Estimates, from a fitted model

Columns: ML-estimated refractive index; ML-estimated E_g [electronvolts]; ML-estimated thermal conductivity [W/(m K)]; ML-estimated formation enthalpy [eV/atom]
Zn0.4Cd0.6P 3.6, 1.17, 1.84, -0.23
NaB2BrN2 [R-3] 1.7, 4.96, 4.37, -1.21
SiMnS3 2.4, 2.87, 2.89, -0.95
Al0.88Ga1.12O3 1.9, 5.96, 11.3, -2.81
C0.94Sn0.06 2.5, 3.61, 187, 0.29
Zn0.9566Sr0.0503Te0.945Sb0.049 2.8, 1.97, 3.29, -0.62
Na2Sc12SiNi4O25 2.0, 3.76, 4.11, -3.21
Al2SiO4.97N0.03 [Pnnm, #58] 1.6, 8.67, 6.8, -3.36